Machine-learning estimates, not calculations

{"compound": "C", "space_group": "Fd-3m", "system": "Be on C's site next to interstitial Cl", "method": "ML-predicted HSE", "remark": "shallow levels aren't counted", "(+1/0) donor level below the conduction band [eV]": 4.03}
{"compound": "tin monoxide", "space_group": "P4/nmm", "system": "Pd diffusing interstitially, tetragonal, q=+2", "method": "ML-estimated r²SCAN", "migration barrier [eV]": 0.93}
{"compound": "yttria", "space_group": "Ia-3", "system": "vacancy-assisted diffusion of substitutional I on O sites, bixbyite, q=+3", "method": "surrogate r²SCAN", "migration barrier [eV]": 2.31}
{"compound": "monoclinic ZrO2", "space_group": "P21/c", "system": "Hf on Zr's site next to W on Zr's site", "method": "surrogate HSE", "complex binding energy (Hf_{Zr}^0 + W_{Zr}^+2 ⇌ (Hf_{Zr}-W_{Zr})^+2, energy cost of separating the pair) [eV]": 0.05}
{"compound": "alpha-quartz germania", "space_group": "P3121", "system": "germanium divacancy (V_{Ge}–V_{Ge})", "method": "estimated HSE", "remark": "shallow levels aren't counted", "(−1/−2) double acceptor level above the valence band [eV]": 3.48}
{"compound": "β-Si3N4", "space_group": "P63/m", "system": "Y on Si's site next to interstitial Fe", "method": "ML-predicted HSE", "complex binding energy (Y_{Si}^-1 + Fe_{i}^0 ⇌ (Y_{Si}-Fe_{i})^-1, energy cost of separating the pair) [eV]": 0.45}
{"compound": "θ-aluminum oxide", "space_group": "C2/m", "system": "Sr–In complex (Sr_{Al}–In_{Al})", "method": "surrogate HSE", "remark": "shallow levels aren't counted", "(+1/0) donor level above the valence band [eV]": 0.71}
{"compound": "4H-SiC", "space_group": "P63mc", "system": "N on C's site next to Te on Si's site", "method": "ML-HSE", "remark": "shallow levels aren't counted", "(+1/0) donor level below the conduction band [eV]": 0.25}